crystal & method & remark & predicted E$_{g}$ including tail states [eV] \\
\hline
amorphous Si83Mg17 oxide & ML-r²SCAN & a learned potential made the glass & 4.62 \\